ML-r2SCAN+U gives a neutral Vac_O center in GaVO4 (gallium vanadium oxide) (I-4c2, tetragonal) (O-rich limit) a formation energy of 4.6 eV.
an ML model of a dielectric-dependent hybrid+SOC gives the SrSn0.5Ti0.5O3/KTa0.75Nb0.25O3 heterojunction, strained to CaZrO3 (001) (remark: this method failed a lab check) a hole barrier from the first layer into the second of -0.2 eV.